Surrogate-model predictions

According to estimated r2SCAN+rVV10, P6/mmm ScB2(11-20) on Im-3m Fe(111) has a work of separation per unit area of 3.93 J/m2.
According to estimated r2SCAN+rVV10, R-3m CuGaO2(01-12) on Ibam SiSe2(110) has a work of separation per unit area of 0.41 J/m2.
At the estimated r2SCAN+rVV10 level, a film of Ni3Si(110) on LiAlGe(110) (remark: this method failed a lab check: work of separation) shows a work of separation per unit area of 3.53 J/m2.
At the estimated r2SCAN+rVV10 level, a film of Rh2P(110) on CoGe2(201) shows a work of separation per unit area of 2.89 J/m2.
According to estimated r2SCAN+rVV10, a film of Ni3Si(110) on Te2O5(001) (remark: this method failed a lab check: work of separation) has a work of separation per unit area of 1.68 J/m2.
According to estimated r2SCAN+rVV10, Pm-3m NiAl(110) on Fm-3m HgF2(110) (remark: this method failed a lab check: work of separation) has a work of separation per unit area of 2.88 J/m2.
According to estimated r2SCAN+rVV10, a film of LiO(10-10) on KErS2(10-14) has a work of separation per unit area of 0.67 J/m2.
At the estimated r2SCAN+rVV10 level, the Zn(0001)–La2SiO5(−101) (X1 oxyorthosilicate structure) interface (remark: this method failed a lab check: a work of adhesion's change between two substrates) shows an interface separation energy of 0.69 J/m2.
According to estimated r2SCAN+rVV10, a film of RuAl(110) on Bi2O3(010) (remark: this method failed a lab check: work of separation) has a work of separation per unit area of 0.97 J/m2.
At the estimated r2SCAN+rVV10 level, a film of Po(100) on RbPrSe2(10-11) (remark: this method failed a lab check: work of separation) shows a work of separation per unit area of 0.34 J/m2.
According to estimated r2SCAN+rVV10, a film of YbIn(111) on RbTmS2(10-14) (remark: this method failed a lab check: work of separation) has a work of separation per unit area of 1.11 J/m2.
At the estimated r2SCAN+rVV10 level, the Au(001)–HfO2(001) (baddeleyite structure) interface (remark: this method failed a lab check: a work of adhesion's change between two substrates) shows an interface separation energy of 0.82 J/m2.